Surrogate-model predictions

Task: estimate the ML-predicted r2SCAN+rVV10 result for Co2Si(100) [Pnma] with an AlTi4N3(0001) [P63/mmc] overlayer.
Answer: ideal work of separation (W_sep) 5.16 J/m2

Task: estimate the ML-predicted r2SCAN+rVV10 result for AlAsO4(0001) [P3121] with a MgB9N(0001) [R-3m] overlayer.
Answer: ideal work of separation (W_sep) 1.76 J/m2

Q: What does ML-predicted r2SCAN+rVV10 give for Mg(0001) on scheelite-structured CaMoO4(001) (remark: this method failed a lab check: a work of adhesion's change between two substrates)?
A: The separation work is 0.75 J/m2.

Q: What does ML-predicted r2SCAN+rVV10 give for NdZn(100) [Pm-3m] with a Ti3AlC(100) [Pm-3m] overlayer?
A: The ideal work of separation (W_sep) is 2.82 J/m2.

Task: estimate the ML-predicted r2SCAN+rVV10 result for Pm-3n V3Si(110) on Pm-3m ZrRu(100).
Answer: ideal work of separation (W_sep) 5.41 J/m2

Q: What does ML-predicted r2SCAN+rVV10 give for K2PtS2(011) [Immm] with a PdSi(011) [Pnma] overlayer (remark: this method failed a lab check: work of separation)?
A: The ideal work of separation (W_sep) is 0.96 J/m2.

Q: What does ML-predicted r2SCAN+rVV10 give for W(111) [Im-3m] with an YGe3(010) [Cmcm] overlayer?
A: The ideal work of separation (W_sep) is 4.23 J/m2.

Q: What does ML-predicted r2SCAN+rVV10 give for Sb(0001) [R-3m] with a ZrRh3(111) [Pm-3m] overlayer?
A: The ideal work of separation (W_sep) is 2.38 J/m2.

Q: What does ML-predicted r2SCAN+rVV10 give for MnTe(10-10) [P63/mmc] with a TiS2(0001) [P-3m1] overlayer?
A: The ideal work of separation (W_sep) is 0.26 J/m2.

Q: What does ML-predicted r2SCAN+rVV10 give for TiAl3(112) [I4/mmm] with a TiSi2(010) [Fddd] overlayer?
A: The ideal work of separation (W_sep) is 2.85 J/m2.

Q: What does ML-predicted r2SCAN+rVV10 give for TaSe3(10-2) [P21/m] with an YAg(110) [Pm-3m] overlayer?
A: The ideal work of separation (W_sep) is 1.97 J/m2.

Task: estimate the ML-predicted r2SCAN+rVV10 result for Sr3SiO(100) [Pnma] with a LiB3O5(100) [Pna21] overlayer.
Answer: ideal work of separation (W_sep) 1.15 J/m2

Task: estimate the ML-predicted r2SCAN+rVV10 result for Ni(111) on zircon-structured YVO4(110) (remark: this method failed a lab check: a work of adhesion's change between two substrates).
Answer: separation work 1.16 J/m2

Q: What does ML-predicted r2SCAN+rVV10 give for Fd-3m ZnGa2O4(100) on I-42d MgSiAs2(101)?
A: The ideal work of separation (W_sep) is 1.75 J/m2.

Q: What does ML-predicted r2SCAN+rVV10 give for 6H SiC(0001)B with a NaI(100) [Fm-3m] overlayer?
A: The ideal work of separation (W_sep) is 0.65 J/m2.

Q: What does ML-predicted r2SCAN+rVV10 give for W(100) [Im-3m] with a Fe(100) [Im-3m] overlayer?
A: The ideal work of separation (W_sep) is 4.81 J/m2.

Task: estimate the ML-predicted r2SCAN+rVV10 result for Nb5Te4(100) [I4/m] with a HgPo(110) [Fm-3m] overlayer.
Answer: ideal work of separation (W_sep) 0.82 J/m2

Q: What does ML-predicted r2SCAN+rVV10 give for FeP2(010) [Pnnm] with a NbAs(001) [I41md] overlayer (remark: this method failed a lab check: work of separation)?
A: The ideal work of separation (W_sep) is 4.11 J/m2.

Task: estimate the ML-predicted r2SCAN+rVV10 result for BeO(11-20) [P63mc] with a CaTe(100) [Fm-3m] overlayer.
Answer: ideal work of separation (W_sep) 0.39 J/m2

Q: What does ML-predicted r2SCAN+rVV10 give for Fm-3m LaTe(100) on Fd-3m LaRu2(110)?
A: The ideal work of separation (W_sep) is 2 J/m2.

Q: What does ML-predicted r2SCAN+rVV10 give for Sr2B2O5(001) [P21/c] with a Te3SeO8(001) [P-1] overlayer?
A: The ideal work of separation (W_sep) is 0.4 J/m2.

Q: What does ML-predicted r2SCAN+rVV10 give for MoP(10-11) [P-6m2] with a LiGa(110) [Fd-3m] overlayer?
A: The ideal work of separation (W_sep) is 2.38 J/m2.

Q: What does ML-predicted r2SCAN+rVV10 give for Nb5Si3(101) [I4/mcm] with a ScAl3(111) [Pm-3m] overlayer?
A: The ideal work of separation (W_sep) is 3.13 J/m2.

Q: What does ML-predicted r2SCAN+rVV10 give for AgCl(110) [Fm-3m] with a NiAs(10-11) [P63/mmc] overlayer (remark: this method failed a lab check: work of separation)?
A: The ideal work of separation (W_sep) is 1.18 J/m2.

Task: estimate the ML-predicted r2SCAN+rVV10 result for CaSnO3(010) [Pnma] with a Ni3Si(100) [Pm-3m] overlayer (remark: this method failed a lab check: work of separation).
Answer: ideal work of separation (W_sep) 2.47 J/m2

Q: What does ML-predicted r2SCAN+rVV10 give for RbLuSe2(10-14) [R-3m] with an Al2O3(0001) [R-3c] overlayer?
A: The ideal work of separation (W_sep) is 1.16 J/m2.

Q: What does ML-predicted r2SCAN+rVV10 give for P63/mmc Re(0001) on P63/mcm Y5Ge3(0001)?
A: The ideal work of separation (W_sep) is 3.21 J/m2.

Q: What does ML-predicted r2SCAN+rVV10 give for MgCu2(100) [Fd-3m] with a Co2FeAl(111) [Fm-3m] overlayer?
A: The ideal work of separation (W_sep) is 3.28 J/m2.

Task: estimate the ML-predicted r2SCAN+rVV10 result for Re(0001) on GeO2(101) (rutile type) (remark: this method failed a lab check: a work of adhesion's change between two substrates).
Answer: separation work 2.2 J/m2

Q: What does ML-predicted r2SCAN+rVV10 give for BaSnO3(110) [Pm-3m] with a Nb2GaC(0001) [P63/mmc] overlayer (remark: this method failed a lab check: work of separation)?
A: The ideal work of separation (W_sep) is 3.65 J/m2.

Q: What does ML-predicted r2SCAN+rVV10 give for NaCl(100) [Fm-3m] with a CuCrO2(01-12) [R-3m] overlayer?
A: The ideal work of separation (W_sep) is 0.43 J/m2.

Task: estimate the ML-predicted r2SCAN+rVV10 result for P63/mmc Ta2AlC(0001) on Pnma BaH2(001) (remark: this method failed a lab check: work of separation).
Answer: ideal work of separation (W_sep) 1.41 J/m2